# Approximate values from a learned model for possibly hypothetical materials

Q: What does ML-HSE06 give for monoclinic Sr3YSc2Ag3Te9 (P21/m, monoclinic)?
A: The electronic permittivity is 8.3.

Q: What does ML-r²SCAN give for the dilute limit of Sr doping in cubic iridium (Fm-3m, cubic)?
A: The heat of solution from its element is 3.53 eV.

Q: What does ML-r²SCAN give for monoclinic Ga2Si2O7 (P21/c, monoclinic)?
A: The electronic permittivity by r2SCAN is 3.03.

Q: What does ML-r²SCAN+rVV10 give for the Sr-terminated orthorhombic perovskite-type SrZrO3(010)/Cu3Au(111) interface (remark: this method failed a lab check)?
A: The work of separation is 0.94 J/m².

Q: What does ML-r²SCAN+rVV10 with HSE06 band edges give for the Rh(110)–1L-WSSe (Se side down) interface (remark: this method failed a lab check)?
A: The electron barrier is 1.08 eV.

Q: What does ML-r²SCAN give for the dilute limit of Hf doping in hexagonal tellurium (P63/mmc, hexagonal)?
A: The heat of solution from its element is -1.84 eV.

Q: What does ML-r²SCAN+D3 give for a-Se26Si7Te67 (remark: a learned potential made the glass)?
A: The estimated gap without tail states is 1.00 eV.

Q: What does ML-r²SCAN+rVV10 give for amorphous As29Ta23Sb16Te32 (remark: a learned potential made the glass)?
A: The Young's modulus is 38.8 GPa.

Task: estimate the ML-r²SCAN result for rhombohedral InScO3 (R-3, rhombohedral).
Answer: static dielectric constant 14.8

Q: What does ML-r²SCAN+rVV10 with HSE06 band edges give for the monoclinic PbTi3O7(001)/cubic HfO2(110) interface?
A: The valence offset (film less substrate) is 0.63 eV.

Q: What does ML-r²SCAN+rVV10 give for the (110) face of cubic Y2SnSe4 (Fd-3m, cubic)?
A: The ionization potential is 4.86 eV.

Task: estimate the ML-r²SCAN result for orthorhombic Y6Co2Ga (Immm, orthorhombic).
Answer: formation energy -0.21 eV/atom

Q: What does an ML model of a dielectric-dependent hybrid + spin-orbit coupling give for β-AlIn0.25Ga0.75O3/β-Al1.5In0.5O3 on β-Al1.5In0.25Ga0.25O3(010) (remark: this method failed a lab check)?
A: The hole barrier from the first layer into the second is 0.16 eV.

Task: estimate the ML-r²SCAN+rVV10 result for P2/c InTaO4(110) on Im-3m Fe(100), fit 2 (remark: this method failed a lab check).
Answer: work of separation 2.09 J/m²

Task: estimate the ML-r²SCAN result for amorphous Ba60B40 oxide (remark: a learned potential made the glass).
Answer: static dielectric constant 12.4

Q: What does ML-r²SCAN give for amorphous 44.9Ta2O5–55.1GeO2 (mol%) (remark: a learned potential made the glass)?
A: The formation energy is -2.63 eV/atom.

Q: What does ML-r²SCAN on a learned potential's paths give for Te diffusion via vacancies in monoclinic Sc8GaSiTe2Se4 (P2/m, monoclinic) (path: the easiest)?
A: The migration barrier is 2.25 eV.

Q: What does ML-HSE06 give for amorphous 72.2SiO2–18.3Y2O3–9.5TiO2 (mol%) (remark: a learned potential made the glass)?
A: The estimated gap with tail states is 4.84 eV.

Q: What does ML-r²SCAN+rVV10 give for Bi2NiO7 (Cm)?
A: The formation energy is -0.75 eV/atom.

Task: estimate the ML-r²SCAN with HSE06 band edges result for a substitutional Mn impurity at the Hf site in monoclinic KHfS2F (P21/m, monoclinic) (remark: further charges may be stable).
Answer: transition level above valence band (0/-1) 1.21 eV

Task: estimate the ML-r²SCAN+rVV10 result for cubic Cs2TeCl6(100) deposited on X1-La2SiO5(010) (remark: this method failed a lab check).
Answer: work of separation 0.33 J/m²

Q: What does ML-r²SCAN give for tetragonal Sc2PdAu (P4/mmm, tetragonal)?
A: The estimated band gap is 0.00 eV.

Task: estimate the ML-r²SCAN+rVV10 result for Fd-3m La2Sn2O7(100) on P63/mmc MoTe2(0001) (remark: this method failed a lab check).
Answer: work of separation 0.40 J/m²

Task: estimate the ML-HSE06 result for O vacancy in KBa3TaO6 (R-3c) (remark: further charges may be stable).
Answer: transition level above valence band (0/-1) 4.88 eV

Q: What does ML-r²SCAN give for orthorhombic NbPt2Cu (Pmmn, orthorhombic)?
A: The shear modulus is 85 GPa.

Task: estimate the ML-r²SCAN+rVV10 with HSE06 band edges result for the cubic KCl(110)/orthorhombic BaAu2P4(001) interface.
Answer: valence offset (film less substrate) -3.24 eV

Q: What does ML-r²SCAN give for hexagonal HfZr12Ti2Sn3C12 (P63mc, hexagonal)?
A: The formation energy is -0.96 eV/atom.

Task: estimate the ML-HSE06 result for the (11-20) face of rhombohedral rhodium trifluoride (R-3c, rhombohedral) (from the bulk band edges).
Answer: ionization potential 9.04 eV

Task: estimate the ML-r²SCAN result for tetragonal Al4TiTe4 (I4/m, tetragonal).
Answer: shear modulus 20.7 GPa

Task: estimate the ML-r²SCAN result for monoclinic Be6Si10Hg4Sb15N5 (C2, monoclinic).
Answer: shear modulus 39.1 GPa

Task: estimate the ML-r²SCAN result for amorphous Si59Ge33Mg8 oxide (remark: a learned potential made the glass).
Answer: static dielectric constant 4.88

Q: What does ML-r²SCAN give for orthorhombic silver antimony selenide (Pnma, orthorhombic)?
A: The electronic permittivity by r2SCAN is 12.5.